ML estimates for real and hypothetical materials (not simulated directly)

monoclinic BaYCoMnO5 in Cm | ML-r2SCAN+U | bulk modulus: 137 GPa
a-GeAlMgBOx (Ge:Al:Mg:B = 38:30:21:11) | ML-r2SCAN+rVV10 (remark: a learned potential made the glass) | density: 3.62 g/cm³
Al2Te2Se in C2221 | ML-r2SCAN+rVV10 | hole mass: 0.97 m_e
tetragonal Mg2ZrO4 in I-4m2 | ML-r²SCAN | hole mass: 2.36 m_e
amorphous SiO2/HfO2 with a mixed-oxide dipole layer (75% Sr, 25% Al) | ML-r²SCAN (remark: a learned potential made the glass; this method failed a lab check; the HfO2 is largely crystalline) | threshold shift: -0.889 V
ScMgPdAl in F-43m | ML-r²SCAN | shear modulus: 43.8 GPa
Pd in Fm-3m, dilute Sn solute | ML-r²SCAN | heat of solution from its element: -2.04 eV
tetragonal SrLa2B2O7 in I4/mmm, (001) facet, from the bulk band edges | ML-HSE | ionization energy: 5.12 eV
orthorhombic SrTeS2 in Pmn21 | ML-r2SCAN+rVV10 | bulk modulus: 35.4 GPa
Sr2VN3 in Cmc21, interstitial Li | ML-r2SCAN with HSE06 band edges (remark: further charges may be stable) | transition level above valence band (+1/0): 2.41 eV
orthorhombic TiAu4Al in Cmmm, (100) facet | ML-r²SCAN | work function: 4.79 eV
rhombohedral Na6MoSe3O2 in R3 | ML-r²SCAN | electronic permittivity: 4.26
trigonal Mg14Ga14Bi7BIr7Pt4 in P3m1 | ML-r²SCAN | predicted band gap: 0.00 eV
amorphous Zr68La20Ti12 oxide | ML-r2SCAN+rVV10 (remark: a learned potential made the glass) | density: 5.51 g/cm³
In0.8125Ga0.1875As0.625P0.375/MgSe on Zn0.375Cd0.625Se(001) | ML-HSE06+SOC (remark: this method failed a lab check) | electron barrier from the first layer into the second: 1.04 eV
Tb3Fe3AlSi2 in Cmc21 | ML-r²SCAN | shear modulus: 51 GPa
a-Hf-Zr-Al-O-N (cation ratio Hf:Zr:Al = 39:37:24, N/(N+O) = 0.31) | ML-r2SCAN with HSE06's shift (remark: a learned potential made the glass; this method failed a lab check) | predicted Tauc gap: 3.60 eV
orthorhombic CaCuScSeS2 in Cmcm, (130) facet | ML-r²SCAN | surface energy: 0.47 J/m2
LiAlSe2 in I-42d | ML-r2SCAN and r2SCAN+rVV10 | electronic permittivity: 4.61
tetragonal Y20Ni3Ru10Pt2 in P42mc | ML-r²SCAN | predicted band gap: 0.00 eV
β-Al0.5In0.25Ga1.25O3/β-Al1.5In0.25Ga0.25O3 on β-Al1.25In0.25Ga0.5O3(001) | an ML model of a dielectric-dependent hybrid+SOC (remark: this method failed a lab check) | electron barrier from the first layer into the second: 0.70 eV
platinum (Pt), migration of the platinum vacancy, path: the easiest | ML-r2SCAN on a learned potential's paths | migration barrier: 1.27 eV
rhombohedral RbTmS2(10-14) on cubic TiC(100) | ML-r2SCAN+rVV10 (remark: this method failed a lab check) | work of separation: 0.72 J/m²
c-BN(001) contacted by α-FeSi2 | ML-r2SCAN with HSE06 band edges (remark: this method failed a lab check) | electron barrier: 3.01 eV
orthorhombic Rh5IrZn6 in Cmmm | ML-r²SCAN | predicted band gap: 0.00 eV
monoclinic SrTe5O11 in P21/c, O_i defect | ML-HSE (remark: further charges may be stable) | transition level above valence band (+1/0): 0.96 eV
YZr3B2P6Ru6 in C2/m | ML-r²SCAN | energy of formation: -0.98 eV/atom
monoclinic ErTa4Sb8O in Cm, V_Sb⁰ defect, antimony-rich environment | ML-r²SCAN | defect formation energy: 1.23 eV
orthorhombic Nb4GaC2 in Cmcm, (010) facet | ML-r²SCAN | surface energy: 2.57 J/m2
monoclinic Rb3LaY2O6 in C2/m | ML-HSE | predicted band gap: 4.96 eV
Al0.7Ge0.3O0.37N0.86 gate dielectric on GaN | ML-r2SCAN with hybrid band edges (remark: a learned potential made the glass; this method failed a lab check) | electron barrier: 1.10 eV
monolayer WS2 on Ag(111) | ML-r2SCAN+rVV10 | unrelaxed work of separation: 0.63 J/m²